Properties predicted by machine learning for possibly hypothetical materials (not first-principles results):

* GaP0.875Sb0.125/Si0.09375Ge0.90625 on GaAs(001): ML-HSE06 + SOC (remark: this method failed a lab check) hole barrier from the first layer into the second -0.55 eV
* Ge/In0.1875Al0.8125As on AlP0.625Sb0.375(001): ML-HSE06 + SOC (remark: this method failed a lab check) hole barrier from the first layer into the second 1.06 eV
* interface of indium antimonide with GaAs1−xPx (x = 0.9375), pseudomorphic on AlAs(001): ML-HSE06 + SOC (remark: this method failed a lab check) hole barrier from the first layer into the second 1.55 eV
* In0.25Ga0.75As0.8125P0.1875/AlP on GaAs(001): ML-HSE06 + SOC (remark: this method failed a lab check) hole barrier from the first layer into the second 0.91 eV
* interface of MgSe1−xTex (x = 0.0625) with InxAl1−xP (x = 0.5625), pseudomorphic on GaAs(001): ML-HSE06 + SOC (remark: this method failed a lab check) hole barrier from the first layer into the second -0.72 eV
* interface of In0.625Al0.375As0.6875Sb0.3125 with germanium, pseudomorphic on GaSb(001): ML-HSE06 + SOC (remark: this method failed a lab check) hole barrier from the first layer into the second -0.65 eV
* interface of InxGa1−xP (x = 0.5) with indium phosphide, pseudomorphic on GaP(001): ML-HSE06 + SOC (remark: this method failed a lab check) hole barrier from the first layer into the second -0.20 eV
* interface of Al0.5Ga0.5As0.875Sb0.125 with gallium arsenide, pseudomorphic on InAs(001): ML-HSE06 + SOC (remark: this method failed a lab check) hole barrier from the first layer into the second -0.18 eV
* interface of ZnxMg1−xSe (x = 0.5625) with magnesium sulfide, pseudomorphic on Hg0.1875Mg0.8125S(001): ML-HSE06 + SOC (remark: this method failed a lab check) hole barrier from the first layer into the second 1.30 eV
* interface of gallium nitride with InxAl1−xN (x = 0.1875), pseudomorphic on GaN(0001): ML-HSE06 + SOC (remark: this method failed a lab check) hole barrier from the first layer into the second 0.29 eV
* interface of Al0.75Ga0.25As0.5625Sb0.4375 with InxAl1−xSb (x = 0.125), pseudomorphic on In0.125Al0.875Sb(001): ML-HSE06 + SOC (remark: this method failed a lab check) hole barrier from the first layer into the second 0.00 eV
* interface of gallium phosphide with InxAl1−xP (x = 0.9375), pseudomorphic on GaAs(001): ML-HSE06 + SOC (remark: this method failed a lab check) hole barrier from the first layer into the second 0.05 eV
* interface of In0.25Ga0.75As0.25Sb0.75 with In0.1875Al0.8125As0.6875Sb0.3125, pseudomorphic on InAs(001): ML-HSE06 + SOC (remark: this method failed a lab check) hole barrier from the first layer into the second 0.51 eV
* interface of In0.3125Al0.6875As0.3125P0.6875 with In0.125Al0.875As0.75P0.25, pseudomorphic on Zn0.5625Cd0.4375S(001): ML-HSE06 + SOC (remark: this method failed a lab check) hole barrier from the first layer into the second -0.12 eV
* interface of InxAl1−xSb (x = 0.3125) with MgS1−xSex (x = 0.75), pseudomorphic on GaSb(110): ML-HSE06 + SOC (remark: this method failed a lab check) hole barrier from the first layer into the second 2.39 eV
* interface of AlxGa1−xAs (x = 0.5625) with In0.4375Ga0.5625As0.4375P0.5625, pseudomorphic on GaAs(110): ML-HSE06 + SOC (remark: this method failed a lab check) hole barrier from the first layer into the second -0.17 eV
* interface of In0.75Ga0.25As0.75P0.25 with Al0.4375Ga0.5625P0.1875Sb0.8125, pseudomorphic on In0.625Al0.375As(001): ML-HSE06 + SOC (remark: this method failed a lab check) hole barrier from the first layer into the second -0.48 eV
* interface of InxGa1−xAs (x = 0.1875) with ZnxMg1−xSe (x = 0.625), pseudomorphic on GaAs(001): ML-HSE06 + SOC (remark: this method failed a lab check) hole barrier from the first layer into the second 1.28 eV
* interface of AlxGa1−xSb (x = 0.125) with AlAs1−xSbx (x = 0.875), pseudomorphic on InP(001): ML-HSE06 + SOC (remark: this method failed a lab check) hole barrier from the first layer into the second 0.51 eV
* interface of HgxCd1−xTe (x = 0.6875) with indium antimonide, pseudomorphic on CdTe(110): ML-HSE06 + SOC (remark: this method failed a lab check) hole barrier from the first layer into the second -0.29 eV
* Ge/Zn0.75Mg0.25Se on Ge(110): ML-HSE06 + SOC (remark: this method failed a lab check) hole barrier from the first layer into the second 1.76 eV
* interface of In0.4375Al0.0625Ga0.5As0.5P0.5 with ZnS0.125Se0.625Te0.25, pseudomorphic on GaAs(110): ML-HSE06 + SOC (remark: this method failed a lab check) hole barrier from the first layer into the second 0.38 eV
* interface of indium arsenide with In0.5Ga0.5As0.9375P0.0625, pseudomorphic on InP(001): ML-HSE06 + SOC (remark: this method failed a lab check) hole barrier from the first layer into the second 0.16 eV
* interface of In0.375Al0.625As0.375P0.625 with Si1−xGex (x = 0.53125), pseudomorphic on In0.375Al0.625As0.375P0.625(110): ML-HSE06 + SOC (remark: this method failed a lab check) hole barrier from the first layer into the second -0.87 eV
* GaAs0.5625Sb0.4375/Al0.25Ga0.75As on InP(110): ML-HSE06 + SOC (remark: this method failed a lab check) hole barrier from the first layer into the second 0.38 eV
* interface of Hg0.3125Zn0.6875S0.3125Se0.6875 with Zn0.125Mg0.875S0.3125Se0.6875, pseudomorphic on GaAs(110): ML-HSE06 + SOC (remark: this method failed a lab check) hole barrier from the first layer into the second 0.92 eV
* interface of HgxZn1−xTe (x = 0.4375) with HgxCd1−xTe (x = 0.0625), pseudomorphic on MgTe(001): ML-HSE06 + SOC (remark: this method failed a lab check) hole barrier from the first layer into the second 0.22 eV
* interface of In0.6875Ga0.3125As0.5625Sb0.4375 with AlxGa1−xSb (x = 0.3125), pseudomorphic on InP(110): ML-HSE06 + SOC (remark: this method failed a lab check) hole barrier from the first layer into the second -0.15 eV
* Al0.875Ga0.125As0.5625P0.4375/GaAs on Ge(001): ML-HSE06 + SOC (remark: this method failed a lab check) hole barrier from the first layer into the second -0.65 eV
* interface of Al0.1875Ga0.8125As0.1875P0.8125 with ZnxCd1−xS (x = 0.375), pseudomorphic on GaAs(001): ML-HSE06 + SOC (remark: this method failed a lab check) hole barrier from the first layer into the second 1.15 eV
* interface of zinc selenide with In0.0625Al0.0625Ga0.875Sb, pseudomorphic on GaAs(001): ML-HSE06 + SOC (remark: this method failed a lab check) hole barrier from the first layer into the second -2.02 eV
* interface of InAs1−xPx (x = 0.3125) with aluminum arsenide, pseudomorphic on AlAs(001): ML-HSE06 + SOC (remark: this method failed a lab check) hole barrier from the first layer into the second 0.72 eV